ML estimates for materials that may not exist.

formula	space group	theory	remark	result
Au host with Br solute at T = 500 K	-	ML-r2SCAN	-	free energy of segregation to grain boundaries -0.59 eV
amorphous YZrOx (Y:Zr = 58:42)	-	ML-r²SCAN+rVV10	a learned potential made the glass	density 5.29 g/cm³
K2Ba2O6	I213, no. 199	ML-HSE06	-	electronic permittivity 2.73
6H-SiC(000-1) contacted by Ni2In	-	ML-r²SCAN with HSE06 band edges	this method failed a lab check	electron barrier 1.16 eV